Estimates for ideal, clean interfaces

{"formula": "CuAl(11-2) [C2/m] on ScSi(111) [Cmcm]", "xc": "surrogate r2SCAN+rVV10", "work of separation [J/m²]": 2.45}
{"formula": "KLaO2(0001) [R-3m] on CaHCl(001) [P4/nmm]", "xc": "surrogate r2SCAN+rVV10", "work of separation [J/m²]": 0.13}
{"formula": "Ni2In3(0001) [P-3m1] on ZrSi(010) [Cmcm]", "xc": "surrogate r2SCAN+rVV10", "work of separation [J/m²]": 1.8}
{"formula": "Zr5Te6(11-20) [P-3m1] on Na2Te(110) [Fm-3m]", "xc": "surrogate r2SCAN+rVV10", "remark": "this method failed a lab check: work of separation", "work of separation [J/m²]": 0.62}
{"formula": "Co2FeAl(110) [Fm-3m] on MnAl(001) [P4/mmm]", "xc": "surrogate r2SCAN+rVV10", "work of separation [J/m²]": 4.12}
{"formula": "Sc2C(01-11) [P-3m1] on TaRu(110) [P4/mmm]", "xc": "surrogate r2SCAN+rVV10", "work of separation [J/m²]": 3.5}
{"formula": "YGa2(10-11) [P6/mmm] on InN(11-20) [P6_3mc]", "xc": "surrogate r2SCAN+rVV10", "remark": "this method failed a lab check: work of separation", "work of separation [J/m²]": 1.87}
{"formula": "Pm-3m CoAl(110) on P63/mmc NiSb(0001)", "xc": "surrogate r2SCAN+rVV10", "work of separation [J/m²]": 3.43}